These notes report only estimates from a machine-learned model of what the named methods would give, not calculations or measurements. Some random noise has been added.

We consider the Pt2Si/Si(111) heterointerface hosting an extra Pt atom between lattice sites (remark: an idealized interface), for which the estimated r2SCAN interfacial segregation energy (energy at the preferred interface site, taking the semiconductor interior as zero) is about -1.6 eV.
In the case of Mg occupying one Ga site and Cl substituting for As on neighbouring sites in In0.5Ga0.5As, with In and Ga in alternate (001) planes (the real alloy is mostly random), the binding energy (separated minus paired, all defects neutral) from estimated HSE06 is 1.63 eV.
For a system consisting of the Hf_i defect at the interface of Si(001) with an overlayer of V3B2 (relaxed from COD 1510850) (remark: an idealized interface), the estimated r2SCAN interface segregation energy (referenced to the dopant inside the semiconductor, negative if the best interface site attracts it) is about -2.3 eV.
The predicted neutral-state binding energy for a single Sb atom replacing Si as a nearest neighbour of Se on a host lattice site in Si, using estimated HSE06, is 0.51 eV.
